# A fitted model's guesses for real and hypothetical materials (not first-principles results)

Calculations on Sc<sub>5</sub>Si<sub>4</sub> (#14) with ML-r2SCAN meta-GGA yield a phonon contribution to the Helmholtz free energy (T = 1000 K) of -302 meV/atom.
With ML-r2SCAN meta-GGA, we obtain for Al<sub>2</sub>Pt<sub>4</sub>Ba<sub>3</sub> (#12) a hyperbolic window width of 0.000 eV.
Calculations on GeSb<sub>2</sub>As<sub>6</sub>OsRu<sub>4</sub> (#29) with ML-r2SCAN shifted to the HSE06 gap yield a n<sub>c</sub>(589 nm) of 4.93.
With ML-r2SCAN meta-GGA, we obtain for W<sub>3</sub>AgCu<sub>4</sub>Be<sub>3</sub>Ti<sub>12</sub> (#156) a spin polarisation at the Fermi level of -2 %.